Rough figures, taken from calculations and perturbed at random.

When the orthorhombic IrSi(010)/tetragonal Ga<sub>2</sub>AsP(100) [zincblende (110)] interface (remark: this method failed a lab check: work of separation) is treated with approximate r²SCAN+rVV10, the ideal work of separation (W<sub>sep</sub>) is 1.7 J m-2.
[approximate HSE] The energy of segregation to the interface from within In<sub>0.5</sub>Ga<sub>0.5</sub>As for substitutional S on the As or P site at the In<sub>0.5</sub>Ga<sub>0.5</sub>As/InP(001) heterointerface (1.43×10¹⁴ atoms/cm²) is about -0.09 eV.
Note on Ta-vacancy-assisted migration of Ta-site Mg in elemental tantalum (Ta) (Im-3m, bcc): vacancy formation energy with approximate r²SCAN is 2.56 eV.
Note that the approximate HSE binding energy of the complex for Fermi level at the conduction band minimum (positive = bound) for B on Ge's site next to Ga on Ge's site in diamond-cubic Ge (Fd-3m) is about -0.1 eV.
The approximate r²SCAN number for the ΔG<sub>seg</sub> at grain boundaries of Zn in the Ti matrix (T = 750 K) is -0.18 eV.
